Estimates for ideal, clean interfaces

estimated r²SCAN+rVV10 predicts that Im-3m molybdenum(100) grown on P6₃/mmc titanium monoselenide (10-10) has a work of separation of 3.13 J/m².
estimated r²SCAN+rVV10 gives I-42d copper gallium diselenide (101) grown on C2/m zinc metavanadate (001) a work of separation of 0.32 J/m².
estimated r²SCAN+rVV10 predicts that R-3m Pt₃Te₄(0001) grown on P6₃/mmc neodymium(0001) has a work of separation of 2.05 J/m².
estimated r²SCAN+rVV10 gives Fm-3m titanium carbide (100) grown on Pa-3 ruthenium diselenide (100) (remark: this method failed a lab check: work of separation) a work of separation of 0.92 J/m².
estimated r²SCAN+rVV10 gives R32 nickel subsulfide (10-11) grown on P4/nmm lanthanum oxybromide (001) (remark: this method failed a lab check: work of separation) a work of separation of 0.67 J/m².
estimated r²SCAN+rVV10 gives Pa-3 palladium diarsenide (110) grown on Pm-3n Nb₃Au(110) a work of separation of 3.54 J/m².
estimated r²SCAN+rVV10 gives R-3m TlBiS2(10-14) on P4/nmm SrHBr(001) a work of separation of 0.44 J/m².
estimated r²SCAN+rVV10 predicts that R-3c Ni3C(11-23) on Pnma Cr3C2(001) has a work of separation of 4.56 J/m².
estimated r²SCAN+rVV10 predicts that Pm-3m Cu₃Au(100) grown on P6₃/mmc lutetium(10-10) has a work of separation of 3.44 J/m².
estimated r²SCAN+rVV10 gives Pm-3m TaIr₃(100) grown on P6₃/mcm Hf₅Ge₃(10-10) a work of separation of 5.67 J/m².
estimated r²SCAN+rVV10 predicts that Im-3m Ta(110) on Pm-3m HoTl(111) has a work of separation of 2.8 J/m².
estimated r²SCAN+rVV10 gives Pm-3m YZn(111) on Pnma MgB4(100) (remark: this method failed a lab check: work of separation) a work of separation of 2.67 J/m².
estimated r²SCAN+rVV10 predicts that Fm-3m ThGe(100) grown on I4₁/amd yttrium disilicide (001) has a work of separation of 1.87 J/m².
estimated r²SCAN+rVV10 predicts that P4/mmm iron platinum (001) grown on Imm2 Cu₂SnTe₃(101) has a work of separation of 2.64 J/m².
estimated r²SCAN+rVV10 gives Pm-3m SmRh(110) on P63/mmc MoSe2(0001) (remark: this method failed a lab check: work of separation) a work of separation of 1.1 J/m².
estimated r²SCAN+rVV10 predicts that Immm Nb₃B₄(001) grown on R-3 Te₄O₉(0001) (remark: this method failed a lab check: work of separation) has a work of separation of 3.05 J/m².